Throughout this document, values are a machine-learned model's estimates of what the named functional would produce, not calculations or measurements. Some random noise has been added.

For a pair of adjacent defects in SiGe, ordered as zinc blende (the real alloy is random) comprising Co at a site normally held by Ge and Co at an interstitial site, ML-predicted HSE06 gives the pairing energy (isolated neutral defects minus neutral pair, positive if bound) as 1.4 eV.
ML-predicted HSE06 puts the sequential binding energy (energy with which the preformed neutral cluster holds one further neutral interstitial) for a single C interstitial bound to the dopant-decorated vacancy ZnV in silicon at 5.2 eV.
The short answer is that the ML-predicted HSE06 binding energy (neutral pair relative to its separate neutral parts, positive if bound) for a complex of Fe on the Ge sublattice and Mn at a site normally held by Ge at nearest-neighbour separation in Ge is 1.15 eV.
Evaluating the binding energy for a pair of adjacent defects in Si (Fd-3m) comprising O occupying one Si site and one Ag atom in an interstitial position (remark: all defects neutral) with ML-predicted HSE06 gives 1.7 eV.
Checked the ML-predicted HSE06 total complex binding energy (summed formation energies of the neutral constituents minus that of the neutral cluster) for the Se3NV complex in Ge and got about 8.3 eV.
For a system consisting of Zr at a site normally held by Ge adjacent to a single Au atom replacing Si in SiGe (remark: all defects neutral), the ML-predicted HSE06 defect-pair binding energy is 1.5 eV.
In ML-predicted HSE06, the neutral binding energy (referenced to the two isolated neutral defects, positive if pairing is favoured) associated with substitutional Co on the Ge site immediately neighbouring substitutional Al on the Ge site in SiGe, ordered as zinc blende (the real alloy is random) is 0.4 eV.
Result for Mg substituting for Ge and Na at an interstitial site in adjacent positions in the SiGe (F-43m) lattice, ML-predicted HSE06 level, pair dissociation energy (energy needed to split the neutral pair into isolated neutral defects): about 1.92 eV.
Here the defect binding energy (pair and separate parts all uncharged, positive means bound) for the nearest-neighbour configuration of Fe on the Si sublattice and the Sb-on-Si substitution in SiGe (F-43m) is given by ML-predicted HSE06 as 1.4 eV.
Going by ML-predicted HSE06, the incremental interstitial binding energy for the Nb_i defect bound to a vacancy with four Si on neighbouring lattice sites in germanium (remark: all defects neutral) should be 4.0 eV.
[ML-predicted HSE06] The neutral-state binding energy for a complex of the Ge monovacancy and substitutional In on the Ge site at nearest-neighbour separation in SiGe (F-43m) is 2.1 eV.
The ML-predicted HSE06 result for the interstitial trapping energy of Cl at an interstitial site bound to a dopant-vacancy complex of composition Si3V in germanium (remark: all defects neutral) is about 2.7 eV.
The binding energy (energy released when two neutral defects form a neutral pair) that ML-predicted HSE06 assigns to La on the Si sublattice and Zr on the Ge sublattice on neighbouring sites in SiGe (F-43m) is about 3.2 eV.
